| compound | symmetry | functional | ρλ [×10⁻¹⁶ Ω m²] |
|---|---|---|---|
| ErAuGa | P63/mmc | ML-r²SCAN | 13.7 |
| orthorhombic WFeB | Pnma | ML-r²SCAN | 16.9 |
| monoclinic Y3NiIr2In2Sn | C2 | ML-r²SCAN | 18.5 |
| orthorhombic TaInSn | Fddd | ML-r²SCAN | 21.2 |
| tetragonal Ba2Zn3InMn4 | P-4m2 | ML-r²SCAN | 27.9 |
| monoclinic ScMgNiAl | Pm | ML-r²SCAN | 15.2 |
| tetragonal CrBeC2 | I-42d | ML-r²SCAN | 30.8 |
| trigonal Ni10ZnP3 | P-3m1 | ML-r²SCAN | 20.1 |
| cubic ZrNbTcIr | F-43m | ML-r²SCAN | 10.7 |
| cubic VCo4Ni | F-43m | ML-r²SCAN | 10.0 |
| tetragonal Ta12Zn3GaSi8 | I422 | ML-r²SCAN | 30.0 |
| tetragonal Pt2Ni9Al | P4/mmm | ML-r²SCAN | 8.8 |